{"compound": "Rh₉Ir₆Co₃Ga₁₀(152) surface", "space_group": "Imm2, no. 44", "method": "an ML model of the study of adsorption in HSE06 (starting from r2SCAN+rVV10's structures)", "S adsorption energy (HSE06) [eV]": -1.93}
{"compound": "Sn₂V₂CSe₃S₂(120) surface", "space_group": "Pmmm, no. 47", "method": "ML-DFT (r2SCAN)", "ΔE_ads(COOH) at the r²SCAN level [eV]": -0.61}
{"compound": "Sr2AgZn7", "space_group": "P-4m2", "system": "(112) surface", "method": "ML-RPBE", "OH adsorption energy (RPBE) [eV]": -0.94}
{"compound": "ReZrGe(101̄0) surface", "space_group": "P6̄2m, no. 189", "method": "ML-RPBE", "RPBE ΔE_ads(*N) [eV]": -1.77}
{"compound": "Os₂Pd(101̄2) surface", "space_group": "P6₃/mmc, no. 194", "method": "ML-RPBE", "RPBE ΔE_ads(*H) [eV]": -0.47}
{"compound": "Mo₄Ti₇Sc₂₁N₃₂(0001) surface", "space_group": "P3̄m1, no. 164", "method": "ML-RPBE", "RPBE ΔE_ads(*N) [eV]": 0.27}
{"compound": "Ta7N9", "space_group": "C2/m", "system": "(20-1) surface", "method": "ML-DFT (r2SCAN)", "ΔE_ads(H₂O) at the r²SCAN level [eV]": -1.00}
{"compound": "Ta₂GeC(0001) surface", "space_group": "P6₃/mmc, no. 194", "method": "ML-RPBE", "RPBE ΔE_ads(*H) [eV]": -0.97}
{"compound": "Ni₅Y₁₂Ra₈Se₁₅(112̄1) surface", "space_group": "P3̄1m, no. 162", "method": "ML-DFT (r2SCAN)", "S adsorption energy (r2SCAN) [eV]": -2.99}
{"compound": "La₂Ga₄Cu₃Si₉Ge₈Au₄(112̄1) surface", "space_group": "P6̄m2, no. 187", "method": "ML-RPBE", "CO adsorption energy (RPBE) [eV]": -0.55}
{"compound": "SnSc₃Se₂(010) surface", "space_group": "Immm, no. 71", "method": "ML-BEEF-vdW, on RPBE's structures", "O adsorption energy (BEEF-vdW) [eV]": -0.97}
{"compound": "Pd₅Pm₃(303̄1) surface", "space_group": "P6̄2m, no. 189", "method": "an ML model of the study of adsorption in HSE06 (starting from r2SCAN's structures)", "H adsorption energy (HSE06) [eV]": -0.67}